# Output of a DFT surrogate for known or invented materials

[ML-r2SCAN] amorphous Te74Sr26 oxide (remark: a learned potential made the glass): formation energy per atom = -1.8 eV atom⁻¹
[ML-r2SCAN+D3] Ru34Ge15Si17Sb22Se12 glass (remark: a learned potential made the glass): formation energy per atom = -1.0 eV atom⁻¹
[ML-r2SCAN] amorphous As50Sr27Ti11Al12 oxide (remark: a learned potential made the glass): formation energy per atom = -2.6 eV atom⁻¹
[ML-r2SCAN+D3] amorphous Sb8Si12Te80 (remark: a learned potential made the glass): formation energy per atom = 0.1 eV atom⁻¹
[ML-r2SCAN+D3] amorphous Sb15Si14As14Te50Se7 (remark: a learned potential made the glass): formation energy per atom = 0.0 eV atom⁻¹
[ML-r2SCAN] amorphous As87Ta13 oxynitride with 23% N (remark: a learned potential made the glass): formation energy per atom = -1.6 eV atom⁻¹
[ML-r2SCAN] amorphous Si68Al16Y16 oxynitride with 36% N (remark: a learned potential made the glass): formation energy per atom = -2.3 eV atom⁻¹
[ML-r2SCAN] amorphous Si67La31Y2 oxide (remark: a learned potential made the glass): formation energy per atom = -3.2 eV atom⁻¹
[ML-r2SCAN] 42.5La2O3·34.5Al2O3·23SiO2 glass (remark: a learned potential made the glass): formation energy per atom = -3.4 eV atom⁻¹
[ML-r2SCAN+D3] Sn20Si22Te15Se43 glass (remark: a learned potential made the glass): formation energy per atom = -0.3 eV atom⁻¹
[ML-r2SCAN+D3] Si75As25 glass (remark: a learned potential made the glass): formation energy per atom = -0.4 eV atom⁻¹
[ML-r2SCAN] 45Sc2O3·35.1Al2O3·19.8SrO glass (remark: a learned potential made the glass): formation energy per atom = -3.4 eV atom⁻¹
[ML-r2SCAN] Si0.83Ta0.17O1.131N0.636 glass (remark: a learned potential made the glass): formation energy per atom = -2.1 eV atom⁻¹
[ML-r2SCAN+D3] Si14Sb16Se22S48 glass (remark: a learned potential made the glass): formation energy per atom = -0.3 eV atom⁻¹
[ML-r2SCAN] 39.5Al2O3·36La2O3·24.6SiO2 glass (remark: a learned potential made the glass): formation energy per atom = -3.4 eV atom⁻¹
[ML-r2SCAN] amorphous Si56Ta44 oxynitride with 23% N (remark: a learned potential made the glass): formation energy per atom = -2.4 eV atom⁻¹
[ML-r2SCAN] Si0.41La0.31Sc0.28O1.038N0.445 glass (remark: a learned potential made the glass): formation energy per atom = -2.8 eV atom⁻¹
[ML-r2SCAN] amorphous Cd53Si47 oxide (remark: a learned potential made the glass): formation energy per atom = -2.4 eV atom⁻¹
[ML-r2SCAN+D3] Ge19As5Te42Se34 glass (remark: a learned potential made the glass): formation energy per atom = 0.0 eV atom⁻¹
[ML-r2SCAN] amorphous Sb70Y30 oxide (remark: a learned potential made the glass): formation energy per atom = -2.3 eV atom⁻¹
[ML-r2SCAN] 57.5Ta2O5·42.5SiO2 glass (remark: a learned potential made the glass): formation energy per atom = -2.9 eV atom⁻¹
[ML-r2SCAN] 25.8Al2O3·26.4SiO2·25.2SrO·22.6TiO2 glass (remark: a learned potential made the glass): formation energy per atom = -3.2 eV atom⁻¹
[ML-r2SCAN] amorphous Si54La41Ta5 oxynitride with 40% N (remark: a learned potential made the glass): formation energy per atom = -2.5 eV atom⁻¹
[ML-r2SCAN] Si0.65Sr0.35O1.414N0.157 glass (remark: a learned potential made the glass): formation energy per atom = -2.9 eV atom⁻¹